According to ML-r²SCAN, Ti8ZnSn2 (space group C2/m) has a Drude plasma frequency of 1.29 eV.
At the ML-r²SCAN level, tetragonal Re8As (space group I4/mmm) shows a Drude plasma frequency of 4.57 eV.
According to ML-r²SCAN, SrLaSn2P4Pd8 (space group Pmmm) has a Drude plasma frequency of 3.75 eV.
At the ML-r2SCAN+rVV10 level, rhombohedral RbMg3Br8 (space group R-3m) shows a Drude plasma frequency of 1.23 eV.
At the ML-r²SCAN level, tetragonal Cu2MgGaS4 (space group I-42m) shows a Drude plasma frequency of 2.10 eV.
According to ML-r²SCAN, Sc2CoRh (space group Fm-3m) has a Drude plasma frequency of 3.65 eV.
At the ML-r²SCAN level, hexagonal La3Y6Al18P11 (space group P-6m2) shows a Drude plasma frequency of 2.95 eV.
According to ML-r²SCAN, tetragonal TmHfN2 (space group I4_1/amd) has a Drude plasma frequency of 6.58 eV.
According to ML-r²SCAN, tetragonal CaMnZnSi2 (space group I-4m2) has a Drude plasma frequency of 3.15 eV.
According to ML-r²SCAN, Y2Cu3Zn8Al6 (space group R-3m) has a plasma energy ħω_p (r2SCAN) of 4.04 eV.
According to ML-r²SCAN, tetragonal MgCoNiAs2 (space group I-4m2) has a Drude plasma frequency of 3.85 eV.
At the ML-r²SCAN level, tetragonal SrCaF5 (space group P4/mmm) shows a Drude plasma frequency of 1.43 eV.
According to ML-r²SCAN, hexagonal Hf2SiNi6C3 (space group P6_3/mmc) has a Drude plasma frequency of 2.76 eV.
According to ML-r²SCAN, tetragonal SrNiPdP (space group P4/nmm) has a Drude plasma frequency of 4.38 eV.
At the ML-r2SCAN, from the Fermi surface level, monoclinic K2SnNb3Se8F (space group Cm) shows a direction-averaged plasma frequency of 1.61 eV.
According to ML-r²SCAN, tetragonal MgCuAg2 (space group I-4m2) has a Drude plasma frequency of 8.47 eV.
According to ML-r²SCAN, Sr6Sn2Ge (space group P-62m) has a Drude plasma frequency of 0.57 eV.
According to ML-r²SCAN, tetragonal Sc4ZrRh5 (space group P4/mmm) has a Drude plasma frequency of 4.35 eV.
According to ML-r²SCAN, MgHfZr4N6 (space group C2/m) has a Drude plasma frequency of 5.72 eV.
According to ML-r²SCAN, orthorhombic PdCu5Zn2 (space group Pbam) has a Drude plasma frequency of 6.76 eV.
At the ML-r²SCAN level, tetragonal Ca2Au3CuAl4 (space group P-4m2) shows a Drude plasma frequency of 5.47 eV.
At the ML-r²SCAN level, tetragonal LaAl2Ga21Ni10Rh (space group P4/nmm) shows a Drude plasma frequency of 4.44 eV.
At the ML-r²SCAN level, Cu3Zn6Ga (space group Pmc21) shows a Drude plasma frequency of 6.74 eV.
At the ML-r²SCAN level, monoclinic Ta6Al2Ge2Pd16Pt3 (space group Cm) shows a Drude plasma frequency of 2.39 eV.
According to ML-r²SCAN, orthorhombic Mg2Nb2Si8Ru9 (space group Immm) has a Drude plasma frequency of 2.71 eV.
According to ML-r²SCAN, tetragonal Y2Ni12Ge4Mo3 (space group I-4m2) has a Drude plasma frequency of 1.96 eV.
At the ML-r2SCAN+rVV10 level, monoclinic Ba8RhAu2 (space group C2/m) shows a Drude plasma frequency of 1.67 eV.
According to ML-r²SCAN, tetragonal FePd5Cu4 (space group P4/mmm) has a Drude plasma frequency of 5.44 eV.
According to ML-r²SCAN, orthorhombic LaNbSn2 (space group Pmma) has a Drude plasma frequency of 2.92 eV.
According to ML-r²SCAN, monoclinic YZnCu10Re6Sn2 (space group C2/m) has a Drude plasma frequency of 2.89 eV.
According to ML-r²SCAN, monoclinic Co3Ag4 (space group C2/m) has a Drude plasma frequency of 5.58 eV.
At the ML-r²SCAN level, trigonal La2Mg14ZrAlIn14 (space group P-3m1) shows a Drude plasma frequency of 3.76 eV.